Provenance: each value below was estimated by a machine-learned model emulating the named method, and none was calculated or measured. Some random noise has been added.

The ML-predicted r2SCAN+rVV10 functional places the relaxed separation work (lower of the values for leaving the impurity on the film or on the substrate) for the interface between antimony (0001) and ruthenium diboride-type ruthenium diboride (110) containing fluorine at a coverage of 1.12 ML (remark: this method has passed no lab check, and failed one on pairs that react) at about 0.5 J m⁻².
Going by ML-predicted DFT-HSE06, the binding energy (positive if they attract) (between neutral defects) for the Ni<sub>Si</sub>–Sr<sub>Si</sub> pair in zircon (ZrSiO<sub>4</sub>) should be 0.5 eV.
Note that the ML-predicted DFT-r2SCAN interface segregation energy (referenced to the dopant inside the semiconductor, negative if the best interface site attracts it) for one germanium atom in place of a host Si atom at the interface that silicon (111) forms with cobalt disilicide (fluorite type) (remark: an idealized interface) is 0.2 eV.
Next is the lanthanum (111)/anti-rutile-type dititanium nitride (101) junction incorporating 13.2 atoms of hydrogen per square nanometre (remark: not checked against measurements), where ML-predicted DFT-r2SCAN puts the relaxed adhesion energy (work per area to split the interface, minimized over which surface keeps the impurity) at 2.0 J m⁻².
Within the ML-predicted DFT-HSE06 approximation, the binding energy E$_b$ for neutral defects (> 0 is attractive) for interstitial Au next to interstitial Fe in theta-Al2O3 (C2/m) takes the value about 2.4 eV.
Within ML-predicted DFT-HSE06, the binding energy (> 0 is attractive) for neutral pair from neutral constituents for a copper–palladium defect pair (Cu_{i}–Pd_{i}) in zinc-blende Si0.5Ge0.5 (ordered alloy phase) comes to about 0.8 eV.
Note on an interstitial Sc atom next to an interstitial Ru atom in zinc-blende Si0.5Ge0.5 (ordered arrangement of the alloy atoms): binding energy (positive if they attract) (between neutral defects) with ML-predicted DFT-HSE06 is 1.4 eV.
In the case of a complex of an indium substitutional and a germanium substitutional in Si, the binding energy (positive if they attract) (between neutral defects) from ML-predicted DFT-HSE06 is about -0.1 eV.
For the pair binding energy (neutral pair from neutral constituents, positive if bound) of the Agᵢ–Co_Cd pair in zinc-blende cadmium telluride, ML-predicted DFT-HSE06 yields 0.4 eV.
Within the ML-predicted DFT-HSE06 approximation, the incremental binding energy (separate cluster and interstitial minus the combined complex, all neutral) for an interstitial titanium atom bound to the AsV complex in diamond cubic Si (Fd-3m) takes the value 2.9 eV.
Estimated binding energy Eb for neutral pair from neutral constituents (positive means attraction) for an As-for-Ca substitution next to interstitial W (As_Ca–W_i) in cubic CaF2 (ML-predicted DFT-HSE06): 3.48 eV.
Within ML-predicted DFT-HSE06, the Eb (energy released on pairing) for neutral pair from neutral constituents for a substitutional manganese dopant next to a substitutional iron dopant in diamond-cubic germanium (Fd3̄m) comes to about 1.36 eV.
Evaluating the segregation energy (best interface site versus semiconductor bulk, negative values favour pile-up) for copper at an interstitial site sitting between the Mo3Ga film and the silicon (111) surface (remark: an idealized interface) with ML-predicted DFT-r2SCAN gives about -1.69 eV.
Going by ML-predicted DFT-r2SCAN, the segregation energy (dopant energy at the best interface site minus that inside the semiconductor) for substitutional phosphorus at an interface site in the alpha-FeSi2 (tetragonal)/SiGe (001) stack (remark: an idealized interface) should be -1.4 eV.
